Estimated by a model fitted to DFT

Q: What does ML-r2SCAN+rVV10 give for a HfSe3 (10-1)/SrSb2O6 (10-11) stack?
A: The W_sep is 0.55 J/m².

Task: estimate the ML-r2SCAN+rVV10 result for Pm-3m NbIr3(110) on Cmcm AgCuS(010) (remark: this method failed a lab check: work of separation).
Answer: W_sep 3.18 J/m²

Task: estimate the ML-r2SCAN+rVV10 result for an YbIn (110)/Pt2Si3 (0001) stack.
Answer: W_sep 2.66 J/m²

Task: estimate the ML-r2SCAN+rVV10 result for an Al (100)/BaMoO4 (001) stack (remark: this method failed a lab check: work of separation).
Answer: W_sep 0.71 J/m²

Q: What does ML-r2SCAN+rVV10 give for Pm-3m ScPd3(110) on P6/mmm ZrB2(0001)?
A: The W_sep is 4.74 J/m².

Q: What does ML-r2SCAN+rVV10 give for Fm-3m NdSb(100) on P4/nmm NdSF(001) (remark: this method failed a lab check: work of separation)?
A: The W_sep is 0.63 J/m².

Q: What does ML-r2SCAN+rVV10 give for C2/m TaSb2(10-1) on I4/mcm Mo5Ge3(101)?
A: The W_sep is 2.13 J/m².

Task: estimate the ML-r2SCAN+rVV10 result for P6/mmm AlB2(10-11) on F-43m LiAlGe(110) (remark: this method failed a lab check: work of separation).
Answer: W_sep 1.55 J/m²

Q: What does ML-r2SCAN+rVV10 give for an YNi2 (111)/AuSn (0001) stack?
A: The W_sep is 3.53 J/m².

Q: What does ML-r2SCAN+rVV10 give for a CrO2 (100)/MnF2 (100) stack (remark: this method failed a lab check: work of separation)?
A: The W_sep is 1.16 J/m².

Task: estimate the ML-r2SCAN+rVV10 result for a BaNb7O9 (001)/bcc W (100) stack.
Answer: W_sep 2.59 J/m²

Task: estimate the ML-r2SCAN+rVV10 result for P63/mmc AgCoO2(0001) on R-3m RbLuO2(0001).
Answer: W_sep 0.67 J/m²

Task: estimate the ML-r2SCAN+rVV10 result for a BaF2 (111)/MgGeO3 (110) stack.
Answer: W_sep 0.78 J/m²

Q: What does ML-r2SCAN+rVV10 give for a TaVO5 (100)/Ag3PSe4 (110) stack?
A: The W_sep is 0.2 J/m².

Q: What does ML-r2SCAN+rVV10 give for a LiPb (10-11)/LiTa3O8 (110) stack (remark: this method failed a lab check: work of separation)?
A: The W_sep is 1.07 J/m².

Q: What does ML-r2SCAN+rVV10 give for a NdOBr (001)/ZnFe2O4 (100) stack?
A: The W_sep is 1.07 J/m².

Q: What does ML-r2SCAN+rVV10 give for a Co2MnSi (111)/LiRhO2 (0001) stack (remark: this method failed a lab check: work of separation)?
A: The W_sep is 1.45 J/m².

Q: What does ML-r2SCAN+rVV10 give for Pnma PtSi(100) on P6/mmm NbAu2(10-10)?
A: The W_sep is 4.15 J/m².

Task: estimate the ML-r2SCAN+rVV10 result for P-3m1 Zr5Te6(11-20) on P21/m NbSe3(001).
Answer: W_sep 1.11 J/m²

Q: What does ML-r2SCAN+rVV10 give for a Ba2ZrO4 (001)/InGaO3 (11-20) stack?
A: The W_sep is 1.87 J/m².

Q: What does ML-r2SCAN+rVV10 give for Fm-3m ZrC(100) on I4/mmm NbGa3(001)?
A: The W_sep is 2.36 J/m².

Q: What does ML-r2SCAN+rVV10 give for a Pd (100)/NiAl (110) stack?
A: The W_sep is 4.18 J/m².

Q: What does ML-r2SCAN+rVV10 give for a V (100)/Ca2Ge (100) stack (remark: this method failed a lab check: work of separation)?
A: The W_sep is 1.58 J/m².

Task: estimate the ML-r2SCAN+rVV10 result for a HoMg (110)/LaPd3 (111) stack.
Answer: W_sep 2.54 J/m²

Q: What does ML-r2SCAN+rVV10 give for a TiAl3 (001)/TiSi2 (010) (Cmcm) stack?
A: The W_sep is 3.62 J/m².

Q: What does ML-r2SCAN+rVV10 give for Y(0001) on AlF3(10−10) (rhombohedral trifluoride structure) (remark: this method failed a lab check: a work of adhesion's change between two substrates)?
A: The W_sep is 1.83 J/m².

Task: estimate the ML-r2SCAN+rVV10 result for a Ti3B4 (001)/MgSiAs2 (110) stack (remark: this method failed a lab check: work of separation).
Answer: W_sep 2.2 J/m²

Q: What does ML-r2SCAN+rVV10 give for a CoGa (110)/Sn (101) stack?
A: The W_sep is 1.96 J/m².

Task: estimate the ML-r2SCAN+rVV10 result for a WC (10-10)/Ti2N (210) stack.
Answer: W_sep 5.21 J/m²

Q: What does ML-r2SCAN+rVV10 give for a LuIr2 (100)/CuSe2 (010) stack?
A: The W_sep is 3.12 J/m².

Task: estimate the ML-r2SCAN+rVV10 result for a K (110)/ZrO2-terminated BaZrO3 (001) stack (remark: this method failed a lab check: a work of adhesion's change between two substrates).
Answer: W_sep 0.63 J/m²

Task: estimate the ML-r2SCAN+rVV10 result for I-43m Li3NbO4(100) on C2/m Ga2O3(100).
Answer: W_sep 1.59 J/m²